Machine-learning estimates for possibly hypothetical materials:

Cs2KSb [P63/mmc]; ML-r2SCAN+rVV10; m*h,∥c: 2.1 m_0
Fe₃Tl₂Fr₄Cl₆F₆ [C2]; ML-r2SCAN+rVV10; m*h,∥c: 30 m_0
Sc₂Sr₂O₅ [Pbam]; ML-DFT-r2SCAN; m*h,∥c: 1.9 m_0
Nb₆Rb₁₂Se₁₀S₂₀O₃ [C2/m]; ML-r2SCAN+rVV10; m*h,∥c: 5 m_0
Ba₂Sn₄Ge₆BiO₁₄ [C2/m]; ML-DFT-r2SCAN; m*h,∥c: 1.8 m_0
Sn₂CaSrO₆ [Pmn2₁]; ML-DFT-r2SCAN; m*h,∥c: 3 m_0
ZnNiTiO(PO4)2 [Pnma]; ML-r2SCAN+U; m*h,∥c: 12 m_0
RbBF₄ [P2₁/m]; ML-DFT-r2SCAN; m*h,∥c: 14 m_0
Fr9K3Rb9Bi7 [R-3m]; ML-r2SCAN+rVV10; m*h,∥c: 2.7 m_0
Tl₄SiHg₂GeSe₈ [Pnnm]; ML-r2SCAN+rVV10; m*h,∥c: 1.1 m_0
NaK₂Cl₂F₂ [Cmce]; ML-DFT-r2SCAN; m*h,∥c: 5 m_0
Ba2Y2O5 [Pbam]; ML-DFT-r2SCAN; m*h,∥c: 2.2 m_0
Na₆GeP₆S₃ [Cm]; ML-DFT-r2SCAN; m*h,∥c: 1.4 m_0
Sc₃Mg₂BiS₈ [R3̄m]; ML-DFT-r2SCAN; m*h,∥c: 1.2 m_0
melilite-type Be₂Er₂SiO₇; ML-DFT-r2SCAN; m*h,∥c: 7 m_0
Pd₃Tl₁₃U₂O₁₆ [P2₁2₁2₁]; ML-DFT-r2SCAN; m*h,∥c: 4 m_0
AlKCs₂As₂ [Ibam]; ML-r2SCAN+rVV10; m*h,∥c: 0.7 m_0
Li4Ir3ScSe8 [R-3m]; ML-DFT-r2SCAN; m*h,∥c: 1.3 m_0
CaZnOTe [Cmcm]; ML-r2SCAN+rVV10; m*h,∥c: 0.7 m_0
BaLaScZrO6 [R3]; ML-DFT-r2SCAN; m*h,∥c: 2.6 m_0
KIWO₆ [Imma]; ML-DFT-r2SCAN; m*h,∥c: 4 m_0
LuSeBr [Pmmn]; ML-r2SCAN+rVV10; m*h,∥c: 5 m_0
ScPbNaO₄ [Pmc2₁]; ML-DFT-r2SCAN; m*h,∥c: 5 m_0
Rb3NaBe2H8 [P-3m1]; ML-DFT-r2SCAN; m*h,∥c: 1.7 m_0
BaEr2S4 [Pnma]; ML-r2SCAN+rVV10; m*h,∥c: 1.6 m_0
TiRb₂I₂Cl₄ [I4/mmm]; ML-r2SCAN+rVV10; m*h,∥c: 0.7 m_0
Tl₂SiTe₃ [P2₁/c]; ML-r2SCAN+rVV10; m*h,∥c: 1.0 m_0
GaNi₂Ti₂Sb [I4̄2d]; ML-r2SCAN+rVV10; m*h,∥c: 2.1 m_0
C₄H₆NaN₃O₅ [Pnma]; ML-r2SCAN+rVV10; m*h,∥c: 9 m_0
MoErO₄F [C2/m]; ML-DFT-r2SCAN; m*h,∥c: 2.4 m_0
In₂Ca₃F₁₂ [P4/mbm]; ML-DFT-r2SCAN; m*h,∥c: 12 m_0
CaMg₃Cl₈ [R3̄m]; ML-r2SCAN+rVV10; m*h,∥c: 1.4 m_0